Rough figures, taken from calculations and perturbed at random

At the approximate HSE06 hybrid DFT level, Sr on Zr's site next to Y on Zr's site in monoclinic ZrO2 (P21/c) (remark: the host may rearrange around Sr_Zr–Y_Zr(0); the host may rearrange around Sr_Zr–Y_Zr(-1)) shows a transition level above valence band (0/-1) of 0.68 eV.
At the approximate HSE06 hybrid DFT level, the Fe interstitial adjacent to substitutional Ga in elemental silicon-I (remark: at or just beyond a band edge in HSE06) shows a transition level above valence band (0/-1) of 0.43 eV.
At the approximate HSE06 hybrid DFT level, an oxygen divacancy in theta-aluminum(III) oxide (remark: at or just beyond a band edge in HSE06) shows a transition level above valence band (-1/-2) of 7.18 eV.
At the approximate HSE06 hybrid DFT level, Sc incorporated on the Hf sublattice adjacent to Al incorporated on the Hf sublattice in hafnium(IV) oxide (Pca2₁) (remark: the host may rearrange around Al_Hf–Sc_Hf(0)) shows a transition level above valence band (0/-2) of 1.42 eV.